Machine-learning estimates, not calculations

ML-predicted r2SCAN predicts that As(O) diffusing via V(O) with charge -1 in monoclinic HfO2 has an activation energy for migration of 3.17 eV.